Calculated results with some random noise added

| Crystal | Space group | Case | Functional | Remark | Result |
|---|---|---|---|---|---|
| orthorhombic hafnium oxide | Pca2$_1$ | substitutional Mg impurity at the Hf site adjacent to a substitutional Ti impurity at the Hf site | approximate HSE06 hybrid DFT | Mg_Hf–Ti_Hf(-4) may not be converged | (3-/4-) CTL below the CBM -0.05 eV |
| 4H-silicon carbide | - | substitutional Cl impurity at the C site adjacent to a substitutional Sc impurity at the Si site | approximate HSE06 hybrid DFT | - | (0/1-) CTL below the CBM 0.41 eV |
| tetragonal hafnium silicate | I4$_1$/amd | substitutional N impurity at the O site adjacent to a Si-on-Hf antisite defect | approximate HSE06 hybrid DFT | - | (3+/1+) CTL below the CBM 4.96 eV |
| h-boron nitride | P6$_3$/mmc | N vacancy defect adjacent to the H interstitial | approximate HSE06 hybrid DFT | - | (0/1-) CTL below the CBM 0.68 eV |
| beta-gallium oxide | - | substitutional In impurity at the Ga site adjacent to a substitutional Li impurity at the Ga site | approximate HSE06 hybrid DFT | the host may rearrange around In_Ga–Li_Ga(+2); the host may rearrange around In_Ga–Li_Ga(+1) | (2+/1+) CTL below the CBM 3.85 eV |